# Estimates from a network trained on simulations for real and hypothetical materials

ML-r²SCAN gives the (0 1 2) BeHf2Si surface (space group P21/m, No. 11) a work function of 4.30 eV.
ML-r2SCAN+rVV10 with HSE06 band edges gives hexagonal MoS2(0001) on MgB9N(0001) a barrier height for holes going from the film to the substrate of 0.13 eV.